Approximate values: calculated results with some random noise added.

If approximate r2SCAN is used for zinc substituted for aluminum or gallium at the interface between Al$_{0.5}$Ga$_{0.5}$As and the GaAs(001) substrate (1.56×10¹⁴ per cm²), the resulting relative energy E$_{rel}$ at the gallium site in the 1st atomic plane of Al$_{0.5}$Ga$_{0.5}$As (main interface site taken as zero) is 0.07 eV.
For Mg substituting for Al, Ga or In at the In$_{0.5}$Al$_{0.5}$P/In$_{0.5}$Ga$_{0.5}$P(001) interface (1.55×10¹⁴ per cm²), the relative energy E$_{rel}$ at the aluminum site in the 1st atomic plane of In$_{0.5}$Al$_{0.5}$P (main interface site taken as zero) at the approximate r2SCAN level of theory is 0.1 eV.
Approximate r2SCAN | H as an interstitial at the interface of Ge on Si(001) (1.69×10¹⁴ per cm²) | energy change on moving from the main interface site to an interstitial site in the bulk of silicon | about 0.04 eV
Property: energy change on moving from the main interface site to an interstitial site in the bulk of germanium; system: interstitial lithium at the interface of germanium grown on (110)-oriented silicon (1.59×10¹⁴ per cm²); approximate r2SCAN value: about -0.03 eV.
When Be in place of Al or Ga at the interface of Al0.25Ga0.75N on GaN(0001) (2.85×10¹⁴ per cm²) is treated with approximate r2SCAN, the solute energy measured from the principal interface site (substitutional for Ga, third GaN atomic plane) is about 0.02 eV.
For Sc in place of Ga at the interface of InAs on GaSb(001) (1.33×10¹⁴ per cm²), the E$_{rel}$ (Ga site, GaSb atomic layer 2, main interface site = 0) expected from approximate HSE06 is -0.1 eV.
For the relative energy E$_{rel}$ at the silicon site in the 1st atomic plane of Si$_{0.5}$Ge$_{0.5}$ (main interface site taken as zero) for magnesium occupying Ge or Si lattice sites at the interface of Si$_{0.5}$Ge$_{0.5}$ on (111)-oriented silicon (1.95×10¹⁴ per cm²) (remark: the alloy is an ordered stand-in), the approximate HSE06 value is about 0.04 eV.
Density functional theory with approximate r2SCAN puts the energy of an interstitial in bulk Si$_{0.5}$Ge$_{0.5}$ relative to the main interface site for Br_i at the Si$_{0.5}$Ge$_{0.5}$/Si(110) heterointerface (1.19×10¹⁴ per cm²) (remark: another sort of site lies lower; the alloy is an ordered stand-in) at 0.00 eV.
Density functional theory with approximate r2SCAN puts the energy for In-site substitution in the seventh InP atomic plane with respect to the main interfacial site for Sc in place of Al or In at the interface of In0.5Al0.5As on InP(001) (1.43×10¹⁴ per cm²) at about -0.02 eV.
The approximate HSE06 number for the relative energy (P site in bulk-like In$_{0.5}$Ga$_{0.5}$P vs. main interface site) of N in place of P at the interface of In0.5Al0.5P on In0.5Ga0.5P(001) (1.55×10¹⁴ per cm²) is 0.6 eV.
Note on Bi in place of N at the interface of AlN on GaN(0001) (2.85×10¹⁴ per cm²): energy on the N site in the fourth atomic layer of GaN relative to the main interface site with approximate r2SCAN is about 0.0 eV.
In approximate r2SCAN, the relative energy E$_{rel}$ at the gallium site in the 1st atomic plane of Al$_{0.5}$Ga$_{0.5}$As (main interface site taken as zero) associated with In in place of Al or Ga at the interface of Al0.5Ga0.5As on GaAs(001) (1.56×10¹⁴ per cm²) is about 0.0 eV.
The predicted energy at the substitutional site in the second Ge atomic layer relative to the main interface site for the Si$_{0.5}$Ge$_{0.5}$/Ge(001) heterojunction with an interfacial Ge or Si atom replaced by Te (1.55×10¹⁴ per cm²) (remark: the alloy is an ordered stand-in), using approximate r2SCAN, is about 0.1 eV.
For selenium occupying germanium or silicon sites at the interface of silicon grown on (001)-oriented Si$_{0.75}$Ge$_{0.25}$ (1.66×10¹⁴ per cm²) (remark: the alloy is an ordered stand-in), the relative energy (Ge site in bulk-like Si$_{0.75}$Ge$_{0.25}$ vs. main interface site) at the approximate r2SCAN level of theory is about 0.03 eV.
For the E$_{rel}$ (Ga site, In$_{0.5}$Ga$_{0.5}$P atomic layer 2, main interface site = 0) of B substituting for Al, Ga or In at the In$_{0.5}$Al$_{0.5}$P/In$_{0.5}$Ga$_{0.5}$P(001) interface (1.55×10¹⁴ per cm²), approximate r2SCAN yields about 0.06 eV.
The approximate HSE06 functional places the relative energy when substituting for Si in the bulk-like region of Si (main interface site = 0) for beryllium occupying Ge or Si lattice sites at the interface of Si$_{0.5}$Ge$_{0.5}$ on (111)-oriented silicon (1.95×10¹⁴ per cm²) (remark: the alloy is an ordered stand-in) at 0.68 eV.
Modelling selenium substituted for arsenic or phosphorus at the interface between In$_{0.5}$Al$_{0.5}$As and the InP(001) substrate (1.43×10¹⁴ per cm²) with approximate HSE06, one finds that the E$_{rel}$ (P site, InP atomic layer 2, main interface site = 0) is 0.03 eV.
Question: For phosphorus occupying Ge or Si lattice sites at the interface of Si$_{0.5}$Ge$_{0.5}$ on (110)-oriented silicon (1.19×10¹⁴ per cm²) (remark: the alloy is an ordered stand-in), what is the relative energy (Si site in bulk-like Si$_{0.5}$Ge$_{0.5}$ vs. main interface site) in approximate r2SCAN? Answer: 0.04 eV.
